These calculated values have been blurred a little, so none is exact

Q: What does approximate r2SCAN give for Y substituting Zr and migrating via a Zr vacancy in the -5 charge state in ZrO2 (tetragonal) (remark: r2SCAN's barrier changed by -0.88 eV from the smaller supercell to the larger, so it may not be converged in the cell's size; The guest and the vacancy have formal charges of one sign, so they may repel, and be kept together only by the definition; With this defect the whole of the smaller supercell can distort from the tetragonal structure, and fall in r2SCAN by 0.9 eV; The lowest form's or the saddle's largest moves, in the smaller cell and then in HSE06, add up to over 0.8 Å, so HSE06's value is less sure)?
A: The migration barrier (within the (0 0 1) plane) is 3.25 eV.

Q: What does approximate HSE06 give for Li at a site normally held by Al in the first coordination shell of Zn on the Al sublattice in wurtzite AlN?
A: The -1/-2 ionization level above the VBM is 1.82 eV.

Task: estimate the approximate HSE06 result for Sc at a Si site beside a B_Si substitution in 4H-SiC.
Answer: E(0/-1) − E_VBM 1.11 eV

Task: estimate the approximate HSE06 result for the first-neighbour pair formed by a single O atom replacing As and a vacancy left by a missing As atom in zinc-blende AlAs (remark: the host may rearrange around O_As–v_As(-1); O_As–v_As can rearrange into a lower defect).
Answer: binding energy with the Fermi level at the conduction band's bottom 0.23 eV

Q: What does approximate HSE06 give for the nearest-neighbour configuration of C at a site normally held by O and W occupying one Hf site in monoclinic HfO2 (remark: the host may rearrange around C_O–W_Hf(+4); C_O–W_Hf can rearrange into a lower defect)?
A: The binding energy associated with C_O(+3) + W_Hf(+1) → C_O–W_Hf(+4) is 0.53 eV.

Task: estimate the approximate HSE06 result for the Au_Si-C_Si pair in diamond cubic Si (Fd-3m).
Answer: thermodynamic +1/0 level above the valence band 0.56 eV

Q: What does approximate r2SCAN give for the interstitial Ta atom in the +2 charge state in ZnTe (F-43m) (zinc-blende, unpaired electrons: 3) (remark: The search reached its limit of time before it had tried every likely hop, so a lower path is likelier than usual; If the spin changes on the way, to 1 unpaired electrons, the barrier in r2SCAN could be as low as 1.74 eV)?
A: The migration barrier (in all three dimensions) is 1.68 eV.

Q: What does approximate HSE06 give for an interstitial Na atom paired with one S atom in place of a host O atom at nearest-neighbour distance in α-quartz SiO2 (remark: S_O–Na_i(+3) may not be converged; the host may rearrange around S_O–Na_i(+3))?
A: The thermodynamic charge transition level (+3/0) from the valence band is 2.12 eV.

Task: estimate the approximate HSE06 result for La on Hf's site next to Sr on Hf's site in HfZrO4 (Pc) (an ordered alloy).
Answer: stabilization energy of the pair in La_Hf(-1) + Sr_Hf(-2) → La_Hf–Sr_Hf(-3) -0.2 eV

Q: What does approximate HSE06 give for Si on Ga's site next to a vacancy of As in zinc-blende GaAs (F-43m) (remark: Si_Ga–v_As can rearrange into a lower defect; v_As can rearrange into a lower defect)?
A: The binding energy for E_F pinned at mid-gap is 0.18 eV.

Task: estimate the approximate HSE06 result for a V_N vacancy beside phosphorus substituting for silicon in beta-Si3N4 (remark: P_Si–v_N can rearrange into a lower defect).
Answer: E_B (neutral) 3.9 eV

Task: estimate the approximate r2SCAN result for mobile interstitial Pd in the +2 charge state in BN (F-43m) (zinc-blende, unpaired electrons: 2) (remark: If the spin changes on the way, to 0 unpaired electrons, the barrier in r2SCAN could be as low as 2.29 eV; In HSE06 the form with 0 unpaired electrons is 0.10 eV lower, and its own barrier is 2.36 eV).
Answer: migration barrier (in all three dimensions) 2.2 eV